Output of a DFT surrogate for possibly hypothetical materials (not simulated directly):

According to ML-r²SCAN shifted to the HSE06 gap, FrScF₄ (Cmcm) has a predicted absorption edge offset above Eg of 0.235 eV.

At the ML-r²SCAN shifted to the HSE06 gap level, AgCuFe₂Se₄ (I4mm) shows a long-wavelength limit of the optical refractive index n∞ of 3.24.